Approximate values from a learned model:

[ML-r2SCAN] tetragonal Li2NaS4V (#121): ε∞ = 4.7
[ML-HSE06 + SOC] GaAs1−xPx (x = 0.375)/Zn0.0625Mg0.9375S0.6875Te0.3125 (substrate: GaAs(001)) (remark: this method failed a lab check): ΔEv (GaAs0.625P0.375 relative to Zn0.0625Mg0.9375S0.6875Te0.3125) = 0.8 eV
[ML-r2SCAN] amorphous As56Y34La10 oxynitride with 8% N (remark: a learned potential made the glass): estimated band gap (tail states included) = 3.3 eV
[ML-r²SCAN+rVV10 with HSE06 band edges] monolayer WSSe (Se side down) on Ru(10-10) (remark: this method failed a lab check): ΦBn = 1.0 eV